Values estimated by a neural network for materials that may not exist (not calculations).

Task: estimate the ML-r²SCAN+rVV10 result for the PbWO₄(101) (scheelite type)/Ir(111) interface (remark: this method failed a lab check).
Answer: reversible work per unit area to separate the interface into two free surfaces 0.74 J/m2